Learned estimates of DFT results for real and hypothetical materials

With ML-r2SCAN+rVV10, we obtain for C<sub>11</sub>H<sub>14</sub>BrNO<sub>2</sub> in P-1 an electron band mass of 7 mₑ.

Calculations on O8 P1 Ra2 Sr1 V1 in R-3m with ML-HSE06 hybrid DFT yield a predicted bandgap energy of 5.1 eV.